These calculated values have been blurred a little, so none is exact

α-Al2O3 (space group R-3c), Y on Al's site next to Zr on Al's site by approximate HSE (remark: some electrons of Y_Al–Zr_Al(-2) may be the host's own; some electrons of Y_Al–Zr_Al(-3) may be the host's own) → transition level above valence band (-2/-3) 7.95 eV